Estimates, from a fitted model

For each compound: ML-estimated enthalpy of formation [eV/atom]; ML-estimated thermal conductivity [W/m·K]; ML-estimated highest zone-centre phonon frequency [cm^-1]; ML-estimated Debye temperature [K]
In₄Nb -0.09 14.9 203 212
ClF₂O₂Rb -1.09 0.70 922 178
NbAg2 0.13 47.4 202 284
H₃LaSe₃ -0.88 1.51 2174 198
AgTl 0.02 40.3 112 116
HfAl₁.₀₉Cu₀.₉₁ -0.45 19.6 373 340
Au₂O₁₆Se₄Sr -0.90 2.37 949 225
IrNa₄O₆Os -1.51 3.13 640 361
Ba4LiSb3O12 -2.49 2.25 789 393
IrV2 -0.38 15.3 314 391
I₃LiO₈ -0.62 1.20 866 245
InRu -0.06 45.7 194 320
Cu₀.₈₇₄Tl₀.₀₄₆Co₂.₀₇S₄ -0.50 5.2 400 358
AlIO -2.20 4.02 885 240
Co₃N₀.₉₇₂O₀.₁₀₈ -0.03 4.13 651 428
PdY -0.86 47.6 128 244